Zn16VW7O32 [C2]
functional: ML-r2SCAN meta-GGA
remark: without LO-TO splitting
highest-frequency Γ mode without LO–TO splitting: 892 1/cm

MgSn3O8 [P2/c]
functional: ML-r2SCAN+U+rVV10
remark: without LO-TO splitting
highest-frequency Γ mode without LO–TO splitting: 791 1/cm

CdMn(SeO3)2Cl [P-1]
functional: ML-r2SCAN+U
remark: without LO-TO splitting
highest-frequency Γ mode without LO–TO splitting: 867 1/cm

YFe4P6O26 [Cc]
functional: ML-r2SCAN+U
remark: without LO-TO splitting
highest-frequency Γ mode without LO–TO splitting: 1179 1/cm

BiCr2SbO6 [R3]
functional: ML-r2SCAN+U
remark: without LO-TO splitting
highest-frequency Γ mode without LO–TO splitting: 654 1/cm

Zn2Pt3O8 [P4_332]
functional: ML-r2SCAN meta-GGA
remark: without LO-TO splitting
highest-frequency Γ mode without LO–TO splitting: 671 1/cm

LiBaCuF6 [P312]
functional: ML-r2SCAN+U
remark: without LO-TO splitting
highest-frequency Γ mode without LO–TO splitting: 527 1/cm

K2Pd [I4/mmm]
functional: ML-r2SCAN meta-GGA
remark: without LO-TO splitting
highest-frequency Γ mode without LO–TO splitting: 149 1/cm

RbHg2O2 [P1]
functional: ML-r2SCAN meta-GGA
remark: without LO-TO splitting
highest-frequency Γ mode without LO–TO splitting: 604 1/cm

CdBeS2 [I-42d]
functional: ML-r2SCAN meta-GGA
remark: without LO-TO splitting
highest-frequency Γ mode without LO–TO splitting: 535 1/cm

Sr4Ca2Nb3Cr3O18 [P-1]
functional: ML-r2SCAN+U
remark: without LO-TO splitting
highest-frequency Γ mode without LO–TO splitting: 844 1/cm

LiAuZn2 [Fm-3m]
functional: ML-r2SCAN meta-GGA
remark: without LO-TO splitting
highest-frequency Γ mode without LO–TO splitting: 293 1/cm